Output of a DFT surrogate for real and hypothetical materials:

Within ML-r²SCAN+rVV10 with HSE06 band edges, the Ti3C2Cl2/1L MoS2 junction (remark: this method failed a lab check) is found to have an n-SBH of 0.47 eV.
monolayer α-In2Se3 (tetrahedral In down) on HfTe2 was studied in ML-r²SCAN+rVV10 with HSE06 band edges (remark: this method failed a lab check), where its n-SBH equals 0.91 eV.
Within ML-r²SCAN+rVV10 with HSE06 band edges, the WSi2(110)/1L Sb2Te3 junction (remark: this method failed a lab check) is found to have an n-SBH of -0.22 eV.
Within ML-r²SCAN+rVV10 with HSE06 band edges, the Pb(111)/1L ZrS3 junction (remark: this method failed a lab check) is found to have an n-SBH of 0.06 eV.
the Rh(111)/1L WSSe (S side down) junction was studied in ML-r²SCAN+rVV10 with HSE06 band edges (remark: this method failed a lab check), where its n-SBH equals 0.80 eV.
the Ru(0001)/1L WSi2N4 junction was studied in ML-r²SCAN+rVV10 with HSE06 band edges (remark: this method failed a lab check), where its n-SBH equals 0.99 eV.
monolayer WSSe (Se side down) on ZrC(100) was studied in ML-r²SCAN+rVV10 with HSE06 band edges (remark: this method failed a lab check), where its n-SBH equals 0.66 eV.
Within ML-r²SCAN+rVV10 with HSE06 band edges, monolayer phosphorene on ZrSiS (remark: this method failed a lab check) is found to have an n-SBH of 0.85 eV.
Within ML-r²SCAN+rVV10 with HSE06 band edges, monolayer Bi2Se3 on 1T-TaSe2 (remark: this method failed a lab check) is found to have an n-SBH of -0.38 eV.
the AuAl2(111)/1L MoSSe (S side down) junction was studied in ML-r²SCAN+rVV10 with HSE06 band edges (remark: this method failed a lab check), where its n-SBH equals 0.38 eV.
monolayer GaS on Nb(110) was studied in ML-r²SCAN+rVV10 with HSE06 band edges (remark: this method failed a lab check), where its n-SBH equals 1.51 eV.
the ZrSiSe/1L GaS junction was studied in ML-r²SCAN+rVV10 with HSE06 band edges (remark: this method failed a lab check), where its n-SBH equals 1.35 eV.
the ZrSiS/1L PdSe2 junction was studied in ML-r²SCAN+rVV10 with HSE06 band edges (remark: this method failed a lab check), where its n-SBH equals 1.10 eV.
the Cd(0001)/1L Bi2Te3 junction was studied in ML-r²SCAN+rVV10 with HSE06 band edges (remark: this method failed a lab check), where its n-SBH equals -0.80 eV.
monolayer ZrS2 on Au(110) was studied in ML-r²SCAN+rVV10 with HSE06 band edges (remark: this method failed a lab check), where its n-SBH equals 0.33 eV.
the Cu(100)/1L PtS2 junction was studied in ML-r²SCAN+rVV10 with HSE06 band edges (remark: this method failed a lab check), where its n-SBH equals 1.03 eV.
Within ML-r²SCAN+rVV10 with HSE06 band edges, monolayer α-In2Se3 (tetrahedral In down) on PtTe2 (remark: this method failed a lab check) is found to have an n-SBH of 0.39 eV.
the Sb(01-12)/1L α-In2Se3 (tetrahedral In down) junction was studied in ML-r²SCAN+rVV10 with HSE06 band edges (remark: this method failed a lab check), where its n-SBH equals 0.35 eV.
Within ML-r²SCAN+rVV10 with HSE06 band edges, the Os(0001)/1L PtTe2 junction (remark: this method failed a lab check) is found to have an n-SBH of 1.02 eV.
monolayer arsenene on Ag(111) was studied in ML-r²SCAN+rVV10 with HSE06 band edges (remark: this method failed a lab check), where its n-SBH equals 0.52 eV.
Within ML-r²SCAN+rVV10 with HSE06 band edges, the Pb(110)/1L Bi2Se3 junction (remark: this method failed a lab check) is found to have an n-SBH of -0.84 eV.
Within ML-r²SCAN+rVV10 with HSE06 band edges, the TiN(110)/1L PdS2 junction (remark: this method failed a lab check) is found to have an n-SBH of 0.86 eV.
the NbC(100)/1L PbI2 junction was studied in ML-r²SCAN+rVV10 with HSE06 band edges (remark: this method failed a lab check), where its n-SBH equals -0.47 eV.
Within ML-r²SCAN+rVV10 with HSE06 band edges, the Ru(11-20)/1L MoS2 junction (remark: this method failed a lab check) is found to have an n-SBH of 0.95 eV.